Surrogate-model predictions

Compound & Theory & Separation work [J m-2] \\
\hline
PtSi(011) grown on ZrC(100) & ML-estimated r2SCAN+rVV10 & 2.62 \\
V₃Ge(100) grown on YSe(100) & ML-estimated r2SCAN+rVV10 & 1.77 \\